ML-r2SCAN with HSE06 band edges gives the V(Ba) defect in La₃BaAlS₇ (P6₃, No. 173) (under the most favorable growth conditions for the defect) (remark: further charges may be stable) an E_form (EF at midgap) of 0.81 eV.

an ML model of the study of a defect (r2SCAN, against HSE06's band edges) predicts that interstitial K in Ba3Y2O6 (I4/mmm) (remark: further charges may be stable) has a formation energy of the defect with the Fermi level at mid-gap, under growth conditions that favour it of 0.23 eV.

ML-r2SCAN with HSE06 band edges gives the N(O) defect in tantalum oxyphosphate (Cmmm, No. 65) (under the most favorable growth conditions for the defect) (remark: further charges may be stable) an E_form (EF at midgap) of 2.32 eV.

ML-r2SCAN with HSE06 band edges gives the N(S) defect in lanthanum copper oxysulfide (P4/nmm, No. 129) (under the most favorable growth conditions for the defect) (remark: further charges may be stable) an E_form (EF at midgap) of 3.44 eV.

ML-r2SCAN+rVV10 with HSE06 band edges predicts that the N(Se) defect in CuInHfSe₄ (I4̄, No. 82) (under the most favorable growth conditions for the defect) (remark: further charges may be stable) has an E_form (EF at midgap) of 2.44 eV.

ML-r2SCAN+rVV10 with HSE06 band edges predicts that interstitial Fe in BiSbTe3 (R3m) (in the growth that favours it most) (remark: further charges may be stable) has an E_form (EF at midgap) of 1.33 eV.

ML-r2SCAN with HSE06 band edges predicts that the Bᵢ defect in KSiBO₄ (P31c, No. 159) (under the most favorable growth conditions for the defect) (remark: further charges may be stable) has an E_form (EF at midgap) of 4.67 eV.

ML-r2SCAN with HSE06 band edges gives O vacancy in K2RuTaO6 (Cmmm) (in the growth that favours it most) (remark: further charges may be stable) an E_form (EF at midgap) of 0.06 eV.

ML-r2SCAN with HSE06 band edges predicts that the V(Se) defect in Rb₄PtSeF₁₂ (P6₃/mmc, No. 194) (under the most favorable growth conditions for the defect) (remark: further charges may be stable) has an E_form (EF at midgap) of 3.13 eV.

ML-r2SCAN with HSE06 band edges gives the Be(Zn) defect in ZnBe₄Te₅ (I4̄m2, No. 119) (under the most favorable growth conditions for the defect) (remark: further charges may be stable) an E_form (EF at midgap) of -0.05 eV.

ML-r2SCAN+rVV10 with HSE06 band edges gives the F(Te) defect in cadmium telluride (P6₄22, No. 181) (under the most favorable growth conditions for the defect) (remark: further charges may be stable) an E_form (EF at midgap) of 0.99 eV.

ML-r2SCAN with HSE06 band edges predicts that the V(La) defect in AmLaO₂Se (Cmc2₁, No. 36) (under the most favorable growth conditions for the defect) (remark: further charges may be stable) has an E_form (EF at midgap) of 1.71 eV.

ML-r2SCAN with HSE06 band edges predicts that the Oᵢ defect in HfPo₂O₆ (P4₂/mnm, No. 136) (under the most favorable growth conditions for the defect) (remark: further charges may be stable) has an E_form (EF at midgap) of 0.97 eV.

ML-r2SCAN with HSE06 band edges gives the F(O) defect in CuNbO₃ (C2/m, No. 12) (under the most favorable growth conditions for the defect) (remark: further charges may be stable) an E_form (EF at midgap) of 0.74 eV.

an ML model of the study of a defect (r2SCAN, against HSE06's band edges) predicts that the Al(Si) defect in MgZnSi₂As₄ (I4̄, No. 82) (remark: further charges may be stable) has a formation energy of the defect with the Fermi level at mid-gap, under growth conditions that favour it of 0.07 eV.

ML-r2SCAN with HSE06 band edges gives the K(Ba) defect in norsethite barium magnesium carbonate (R3̄c, No. 167) (under the most favorable growth conditions for the defect) (remark: further charges may be stable) an E_form (EF at midgap) of -1.01 eV.

ML-r2SCAN with HSE06 band edges gives P on O's site in Ga2(SeO3)3 (P63/m) (in the growth that favours it most) (remark: further charges may be stable) an E_form (EF at midgap) of 6.77 eV.

ML-r2SCAN with HSE06 band edges predicts that the Ba(Tm) defect in Ba₂TmVO₆ (Fm3̄m, No. 225) (under the most favorable growth conditions for the defect) (remark: further charges may be stable) has an E_form (EF at midgap) of 3.15 eV.

an ML model of the study of a defect (r2SCAN, against HSE06's band edges) predicts that the Hᵢ defect in ordered ZnSe₀.₂₅S₀.₇₅ (R3m, No. 160) (remark: further charges may be stable) has a formation energy of the defect with the Fermi level at mid-gap, under growth conditions that favour it of 2.19 eV.

an ML model of the study of a defect (r2SCAN, against HSE06's band edges) predicts that the P(S) defect in Li₈Mg₃Zn₃S₁₀ (Pmm2, No. 25) (remark: further charges may be stable) has a formation energy of the defect with the Fermi level at mid-gap, under growth conditions that favour it of 1.16 eV.

an ML model of the study of a defect (r2SCAN+rVV10, against HSE06's band edges) predicts that the Mg(Al) defect in ordered In₀.₇₅Al₀.₂₅As (P4̄3m, No. 215) (remark: further charges may be stable) has a formation energy of the defect with the Fermi level at mid-gap, under growth conditions that favour it of 0.34 eV.

ML-r2SCAN with HSE06 band edges predicts that Li on Ba's site in Ba2Y(CO3)2F3 (Pbcn) (in the growth that favours it most) (remark: further charges may be stable) has an E_form (EF at midgap) of -0.01 eV.

ML-r2SCAN+rVV10 with HSE06 band edges predicts that the Cu(P) defect in BaP₃ (C2/m, No. 12) (under the most favorable growth conditions for the defect) (remark: further charges may be stable) has an E_form (EF at midgap) of 1.42 eV.

ML-r2SCAN+rVV10 with HSE06 band edges predicts that the Al(Zn) defect in ordered Cd₀.₅Zn₀.₅Te (R3m, No. 160) (under the most favorable growth conditions for the defect) (remark: further charges may be stable) has an E_form (EF at midgap) of 0.07 eV.

ML-r2SCAN with HSE06 band edges predicts that the Cu(Sc) defect in scandium vanadate (Cmcm, No. 63) (under the most favorable growth conditions for the defect) (remark: further charges may be stable) has an E_form (EF at midgap) of 0.92 eV.

ML-r2SCAN+rVV10 with HSE06 band edges predicts that the Br(S) defect in YAuS₂ (Pnma, No. 62) (under the most favorable growth conditions for the defect) (remark: further charges may be stable) has an E_form (EF at midgap) of 1.05 eV.

an ML model of the study of a defect (r2SCAN, against HSE06's band edges) gives the Ge(Si) defect in MgCdSi₂P₄ (I4̄, No. 82) (remark: further charges may be stable) a formation energy of the defect with the Fermi level at mid-gap, under growth conditions that favour it of 0.16 eV.

an ML model of the study of a defect (r2SCAN, against HSE06's band edges) gives the P(O) defect in BaBi₂SbSeO₅ (P4₂/n, No. 86) (remark: further charges may be stable) a formation energy of the defect with the Fermi level at mid-gap, under growth conditions that favour it of 4.96 eV.

ML-r2SCAN with HSE06 band edges gives Ta on Hf's site in HfZrO4 (P-1) (in the growth that favours it most) (remark: further charges may be stable) an E_form (EF at midgap) of -0.82 eV.

ML-r2SCAN with HSE06 band edges predicts that the La(Ca) defect in Ca₃Al₂As₄ (C2/c, No. 15) (under the most favorable growth conditions for the defect) (remark: further charges may be stable) has an E_form (EF at midgap) of 0.62 eV.

ML-r2SCAN+rVV10 with HSE06 band edges gives interstitial As in AlGaAs2 (I-42d) (in the growth that favours it most) (remark: further charges may be stable) an E_form (EF at midgap) of 3.51 eV.

ML-r2SCAN with HSE06 band edges predicts that the F(O) defect in Li₄MoO₅ (I4/m, No. 87) (under the most favorable growth conditions for the defect) (remark: further charges may be stable) has an E_form (EF at midgap) of -0.83 eV.